Estimated by a model fitted to DFT

Task: estimate the surrogate r2SCAN+rVV10 result for orthorhombic NiSb₂(110) grown on tetragonal CoSn₂(101).
Answer: ideal work of separation (W_sep) 1.67 J m⁻²

Q: What does surrogate r2SCAN+rVV10 give for orthorhombic W₂C(101) grown on hexagonal NbSe₂(0001)?
A: The ideal work of separation (W_sep) is 2.49 J m⁻².

Task: estimate the surrogate r2SCAN+rVV10 result for orthorhombic Mo₂C(010) grown on tetragonal MoSi₂(001).
Answer: ideal work of separation (W_sep) 4.14 J m⁻²

Q: What does surrogate r2SCAN+rVV10 give for hexagonal Zr(101̄0) grown on tetragonal Cu₂ZnGeS₄(103) (remark: this method failed a lab check: work of separation)?
A: The ideal work of separation (W_sep) is 3.36 J m⁻².

Task: estimate the surrogate r2SCAN+rVV10 result for hexagonal C(0001) grown on cubic TmTl(111).
Answer: ideal work of separation (W_sep) 1.06 J m⁻²

Q: What does surrogate r2SCAN+rVV10 give for cubic Mo(110) grown on tetragonal ScVO₄(100) (remark: this method failed a lab check: work of separation)?
A: The ideal work of separation (W_sep) is 1.57 J m⁻².

Task: estimate the surrogate r2SCAN+rVV10 result for cubic Pt(110) grown on tetragonal SrZnF₄(112) (remark: this method failed a lab check: work of separation).
Answer: ideal work of separation (W_sep) 0.81 J m⁻²

Q: What does surrogate r2SCAN+rVV10 give for tetragonal Ta₂Si(101) grown on hexagonal Pm(0001)?
A: The ideal work of separation (W_sep) is 3.06 J m⁻².

Task: estimate the surrogate r2SCAN+rVV10 result for cubic YPt₃(100) grown on tetragonal ZnAl₂Te₄(100) (remark: this method failed a lab check: work of separation).
Answer: ideal work of separation (W_sep) 2.32 J m⁻²

Task: estimate the surrogate r2SCAN+rVV10 result for cubic CoSi(100) grown on tetragonal FePt(001).
Answer: ideal work of separation (W_sep) 3.97 J m⁻²

Task: estimate the surrogate r2SCAN+rVV10 result for cubic YAg(100) grown on orthorhombic Ca₂SiO₄(100) (remark: this method failed a lab check: work of separation).
Answer: ideal work of separation (W_sep) 1.09 J m⁻²

Q: What does surrogate r2SCAN+rVV10 give for tetragonal PdHg(110) grown on cubic Nb₃Sn(110)?
A: The ideal work of separation (W_sep) is 3.22 J m⁻².